Estimated by a model fitted to DFT

tetragonal InGaAs2(112) [zincblende (110)] on rhombohedral LiCoO2(10-14)
functional: surrogate r²SCAN+rVV10
interface separation energy: 0.93 J/m²

film of P$\bar{4}$2$_{1}$c Pd$_{4}$S (110) on P6/mmm HfB$_{2}$ (11$\bar{2}$0)
functional: surrogate r²SCAN+rVV10
interface separation energy: 4.73 J/m²

film of P6$_{3}$/mmc Zr (0001) on P6$_{3}$mc AlN (0001)A
functional: surrogate r²SCAN+rVV10
remark: this method failed a lab check: work of separation
interface separation energy: 3.48 J/m²

film of Pnma PtGe (001) on Pm$\bar{3}$m AuZn (111)
functional: surrogate r²SCAN+rVV10
interface separation energy: 2.2 J/m²

R-3m PtCoO2(01-12) on P63/mmc MoS2(0001)
functional: surrogate r²SCAN+rVV10
remark: this method failed a lab check: work of separation
interface separation energy: 0.74 J/m²

film of I4/m Nb$_{5}$Te$_{4}$ (110) on R$\bar{3}$m Bi$_{2}$Te$_{2}$Se (0001)
functional: surrogate r²SCAN+rVV10
remark: this method failed a lab check: work of separation
interface separation energy: 0.29 J/m²

R-3c AlF3(11-20) on P4mm BaTiO3(100)
functional: surrogate r²SCAN+rVV10
interface separation energy: 0.82 J/m²

film of P4$_{2}$/mnm SnO$_{2}$ (100) on I4/mmm Ba$_{2}$ZrO$_{4}$ (001)
functional: surrogate r²SCAN+rVV10
interface separation energy: 0.73 J/m²

film of Fd$\bar{3}$m PrPt$_{2}$ (100) on Fm$\bar{3}$m ZrB$_{12}$ (100)
functional: surrogate r²SCAN+rVV10
interface separation energy: 3.84 J/m²

film of Fm$\bar{3}$m Pd (100) on P$\bar{3}$m1 MgO$_{2}$H$_{2}$ (0001)
functional: surrogate r²SCAN+rVV10
remark: this method failed a lab check: work of separation
interface separation energy: 0.6 J/m²

film of P6$_{3}$/mmc Pt$_{2}$Si$_{3}$ (0001) on R$\bar{3}$m TlBiTe$_{2}$ (0001)
functional: surrogate r²SCAN+rVV10
remark: this method failed a lab check: work of separation
interface separation energy: 0.65 J/m²

Pnma Ir2Si(001) on Fm-3m InTe(111)
functional: surrogate r²SCAN+rVV10
interface separation energy: 2.19 J/m²